| compound | space group | system | method | work function [eV] |
|---|---|---|---|---|
| TiTa2ZnN2 | P6_3/mmc | (10-10) surface plane | ML-DFT (r2SCAN) | 3.85 |
| In4ZnGa2Sn | P4/mmm | (110) surface plane | ML-r²SCAN+rVV10 | 4.15 |
| NbMo2O6 | Cmmm | (111) surface | ML-DFT (r2SCAN) | 4.49 |
| HoZr3Ir2 | Fd-3m | (211) surface plane | ML-DFT (r2SCAN) | 3.38 |
| NiCo4 | P2 | (111) surface | ML-DFT (r2SCAN) | 4.92 |
| CuBa3S2 | P-3m1 | (11-20) surface plane | ML-r²SCAN+rVV10 | 2.08 |
| ZrMo2C3 | Immm | (010) surface plane | ML-DFT (r2SCAN) | 3.69 |
| SrRu2 | P63/mmc | (10-10) surface | ML-DFT (r2SCAN) | 2.37 |
| MnHf2S4 | Fd-3m | (211) surface | ML-DFT (r2SCAN) | 4.25 |
| La3Zn3In6O14 | P-1 | (1-11) surface | ML-DFT (PBEsol) | 3.80 |
| Cr2PdPt6 | C2/m | (10-1) surface plane | ML-DFT (r2SCAN) | 4.87 |
| Ta7V7AgRu7Pt5W7 | Cm | (112) surface plane | ML-DFT (r2SCAN) | 4.49 |
| TaPd2Pt8 | C2/m | (001) surface plane | ML-DFT (PBEsol) | 5.33 |
| AgPd3B2 | P6/mmm | (10-11) surface plane | ML-DFT (r2SCAN) | 4.72 |
| La2Cu3ZnAl4 | P-4m2 | (001) surface plane | ML-DFT (r2SCAN) | 3.28 |
| SrOs3RhSb4 | P2 | (100) surface plane | ML-DFT (r2SCAN) | 3.80 |
| V6FeSi | Pm-3 | (221) surface plane | ML-DFT (r2SCAN) | 3.96 |
| YMnSi | P4/nmm | (001) surface plane | ML-DFT (r2SCAN) | 2.79 |
| CeVZn | Pnma | (101) surface plane | ML-DFT (r2SCAN) | 2.82 |
| La2AlZn7Ag3 | C2/m | (001) surface plane | ML-DFT (r2SCAN) | 3.92 |
| ZrCdZn2 | P4/mmm | (113) surface plane | ML-DFT (r2SCAN) | 3.89 |
| Pd8AlSb2 | P31m | (10-10) surface plane | ML-DFT (r2SCAN) | 4.67 |
| ZrNi2Al5 | I4/mmm | (210) surface plane | ML-DFT (r2SCAN) | 4.31 |
| Dy3Pt2Ga9 | Immm | (010) surface plane | ML-DFT (r2SCAN) | 4.12 |